README: all listed values are machine-learned estimates of what the stated method would give and should not be cited as calculations or measurements. Some random noise has been added.

The entry for a substitutional arsenic atom at the interface of Si(111) with an overlayer of Mo3Si (remark: an idealized interface) records the estimated r²SCAN best-site segregation energy (interface minus semiconductor interior) as about -0.7 eV.
In estimated r²SCAN, the film-substrate work of separation (including relaxation, with the impurity remaining on the surface where it is more stable) associated with the Li(110)/HfC(110) (rock salt type) junction incorporating 10.4 atoms/nm² of hydrogen (remark: not checked against measurements) is 2.23 J m⁻².
We consider Ru(0001) in contact with GeO2(0001) (quartz structure) across an interface containing a sheet density of 1.2e15 boron atoms per cm² (remark: not checked against measurements), for which the estimated r²SCAN relaxed separation energy per unit area is 0.01 J m⁻².
For a Re_{Mo}-Re_{Mo} pair in 2H-molybdenum disulfide, the estimated HSE binding energy of the complex for neutral defects (isolated defects minus complex) is about 0.4 eV.
This section concerns the Ru(0001)-on-MgO(110) (rock salt type) interface carrying nitrogen at 1/3 monolayer coverage (remark: not checked against measurements), whose work of separation in estimated r²SCAN is 1.2 J m⁻².
The estimated r²SCAN prediction for the bulk-to-interface segregation energy of boron occupying one Ge site at the Ge(001) face beneath a layer of a-Lu2O3 (remark: an idealized interface; a learned potential made the glass) is -1.7 eV.
For reference, the estimated HSE complex binding energy for neutral pair from neutral constituents (> 0 is attractive) for interstitial Li neighboring N at the Se position (Liᵢ–N_Se) in 2H-tungsten(IV) selenide is about 1.83 eV.
We consider a cluster of one Al and three Sn substituted next to a vacancy in diamond cubic elemental silicon (remark: all defects neutral), for which the estimated HSE overall binding energy is 3.7 eV.
